According to ML-DD-RSH-CAM, Se vacancy in Hf3ZrSe8 in R-3m (remark: further charges may be stable) has a (+1/0) CTL above the VBM of 1.13 eV.

At the ML-PBEsol level, a (111)-oriented surface of ZrCo3B in No. 221 shows a work function of 4.72 eV.

At the ML-r²SCAN+rVV10 level, the CaZrO3(001)/Cu(111) interface (remark: this method failed a lab check) shows an interfacial cleavage energy of 1.10 J/m².

At the ML model of a learned potential level, amorphous Si45Sc41Y14 oxide shows a mass density ρm of 3.33 g/cm^3.

According to ML-r²SCAN, K3CdCo2F9 in No. 164 has an estimated E_gap of 1.62 eV.

At the ML-r²SCAN+rVV10 level, TiAl3(112) on a cubic C(100) substrate (remark: this method failed a lab check) shows a work of separation (WoS) of 4.41 J/m².

At the ML-r²SCAN level, crystalline TiN/amorphous HfO2 (remark: a learned potential made the glass) shows a work per unit area to separate the interface without relaxation of 1.80 J/m².

At the ML-r²SCAN+rVV10 level, single-layer ZrS2 contacted by Ir(100) shows an energy per unit area to separate the interface into unrelaxed slabs of 2.34 J/m².

At the ML-HSE06+SOC level, the Hg0.125Cd0.3125Mg0.5625S0.75Te0.25/SiGe (Ge fraction 0.75) heterojunction, strained to InAs0.375P0.625 (001) (remark: this method failed a lab check) shows a conduction band offset of Si0.25Ge0.75 with respect to Hg0.125Cd0.3125Mg0.5625S0.75Te0.25 of -0.24 eV.

According to ML-r²SCAN+rVV10, non-crystalline SiO2-TiO2 (47 mol% TiO2, balance SiO2) (remark: a learned potential made the glass) has a formation energy E_f of -3.09 eV/atom.

According to ML-r²SCAN+U, K/Mn site exchange in KCoMn2O6 in No. 162 (charge: 0) has an antisite pair formation energy (nearby sites) of 6.57 eV.

At the ML-r²SCANh level, LiMoSbO6 in No. 33 shows an ε(0) of 21.0.